None of the values below was calculated or measured; each is a machine-learned estimate of what the named method would yield. Some random noise has been added.

With exchange and correlation described by estimated r2SCAN, the segregation energy per atom (most stable interface position minus a position inside the semiconductor) for one Au atom in an interstitial position at the interface that Si(110) forms with Er3Si5 (remark: an idealized interface) is -3.8 eV.
For reference, the estimated r2SCAN solute segregation energy (energy with the dopant at its preferred interface site less that with it in the semiconductor) for an interstitial Mn atom at the junction of ZrMo2 (relaxed from COD 1522745) and Si(111) (remark: an idealized interface) is about -2.3 eV.
At the estimated r2SCAN level, the segregation energy (negative when the best interface site is more stable than a site inside the semiconductor) for a single vanadium interstitial at the interface of Ge(001) with an overlayer of amorphous Zr0.8Sc0.2O1.9 (remark: an idealized interface; a learned potential made the glass) is about -3.0 eV.
Note on an interface between NiSi2 and SiGe(001) containing the C_i defect (remark: an idealized interface): interfacial segregation energy with estimated r2SCAN is -1.49 eV.
Our estimated r2SCAN estimate of the segregation energy per atom (most stable interface position minus a position inside the semiconductor) for a single Hf interstitial placed at the Ni2Ga3-on-Si(001) interface (remark: an idealized interface) is -3.0 eV.
With the estimated r2SCAN functional, the segregation energy (best interface site versus semiconductor bulk, negative values favour pile-up) for an extra Mo atom between lattice sites at the junction of PtGe2 and Si(001) (remark: an idealized interface) works out to -1.45 eV.
